Formula & Symmetry & Case & Functional & Remark & Result \\
\hline
Pm-3m Cu3Au(110) on Fm-3m LiCl(100), fit 2 & - & - & ML-r²SCAN+rVV10 with HSE06 band edges & this method failed a lab check & n-type Schottky barrier height 3.61 eV \\
Sr$_{0.5}$Pb$_{0.5}$Zr$_{0.5}$Hf$_{0.5}$O$_{3}$/Sr$_{x}$Pb$_{1-x}$HfO$_{3}$ (x = 0.5) heterostructure (substrate: KTaO$_{3}$(001)) & - & - & an ML model of a dielectric-dependent hybrid + spin-orbit coupling & this method failed a lab check & conduction band discontinuity ΔE$_{c}$ (positive if higher in Sr$_{0.5}$Pb$_{0.5}$HfO$_{3}$) -0.13 eV \\
c-BN(110)/NaMgF$_{3}$(001) & - & - & ML-r²SCAN+rVV10 with HSE06 band edges & - & valence band discontinuity ΔE$_{v}$ (positive if higher in BN) 4.60 eV \\
Bi2O3 & Pccn & Sn on Bi's site & ML-r²SCAN with HSE06 band edges & further charges may be stable & acceptor ionization energy (0/−) 1.76 eV \\
YZn(111) on Ge(110) & - & - & ML-r²SCAN+rVV10 & this method failed a lab check & work of separation 2.83 J/m^2 \\
CuPd(110)/BeO(10$\bar{1}$0) & - & - & ML-r²SCAN+rVV10 & this method failed a lab check & work of separation 0.88 J/m^2 \\
Pt(001)/rutile-type TiO$_{2}$(101) & - & - & ML-r²SCAN+rVV10 with HSE06 band edges & - & n-type Schottky barrier height 0.95 eV \\
amorphous hafnium aluminum tantalum oxide (Al/(Hf+Al+Ta) = 0.26, Ta/(Hf+Al+Ta) = 0.25) & - & - & ML-r²SCAN+rVV10 & a learned potential made the glass & formation energy E$_{f}$ -3.42 eV atom⁻¹ \\
Mg$_{2}$MnP$_{2}$ & I4/mmm & - & ML-HSE06 hybrid DFT & - & predicted bandgap energy 0.82 eV \\
lanthanum in aluminum at 750 K & - & - & ML-r2SCAN meta-GGA & - & Gibbs free energy of grain boundary segregation -1.79 eV \\
AgIn$_{2}$PS$_{2}$ & I$\bar{4}$m2 & - & ML-r²SCAN+rVV10 & - & E$_{form}$ -0.48 eV atom⁻¹ \\
LiScTe2 & R-3m & (01-15) surface & ML-r2SCAN meta-GGA & - & VBM depth below vacuum 5.04 eV \\
CsBiTe3O8 & R-3 & - & ML-r2SCAN meta-GGA & - & hole eff. mass 3.8 m0 \\
tungsten (W) & Pm$\bar{3}$n & dilute Ag dopant & ML-r2SCAN meta-GGA & - & heat of solution with respect to the pure elemental solute 2.36 eV \\
Ba$_{2}$BiSbO$_{6}$(11$\bar{2}$0)/Ba$_{2}$ZrO$_{4}$(001) & - & - & ML-r²SCAN+rVV10 with HSE06 band edges & - & valence band discontinuity ΔE$_{v}$ (positive if higher in Ba$_{2}$BiSbO$_{6}$) 0.66 eV \\
In$_{2}$La$_{2}$Zn$_{3}$ & C2/m & - & ML-r2SCAN meta-GGA & - & Drude plasma energy ħΩ_p 3.44 eV \\
MgCdZnS3 & Cc & - & ML-r2SCAN meta-GGA & - & shear modulus of elasticity 23.1 GPa \\
NiAl(110)/β-gallia-type Al$_{2}$O$_{3}$(100) & - & - & ML-r²SCAN+rVV10 with HSE06 band edges & - & n-type Schottky barrier height 2.78 eV \\
cadmium metastannate (CdSnO$_{3}$) & Pnma & Cd$_{\mathrm{O}}$ center, in the growth environment that most promotes this defect & ML-r²SCAN with HSE06 band edges & further charges may be stable & defect formation energy at mid-gap 0.78 eV \\
VCoSi/diamond(111) stack & - & - & ML-r2SCAN meta-GGA & - & areal energy density of the interface 3.86 J/m^2 \\
Li/ZnO(000$\bar{1}$) stack & - & - & ML-r2SCAN meta-GGA & - & areal energy density of the interface -6.68 J/m^2 \\
Yb2Sm4In3Cu6 & R-3m & - & ML-r2SCAN meta-GGA & 4f levels left out & predicted bandgap energy 0.00 eV \\
RuAl(110) on BaTiSi$_{3}$O$_{9}$(11$\bar{2}$0) & - & - & ML-r²SCAN+rVV10 with HSE06 band edges & this method failed a lab check & n-type Schottky barrier height 1.22 eV \\
NbRhTa$_{2}$ & P4$_{2}$/mmc & - & ML-r2SCAN meta-GGA & - & Drude plasma energy ħΩ_p 3.74 eV \\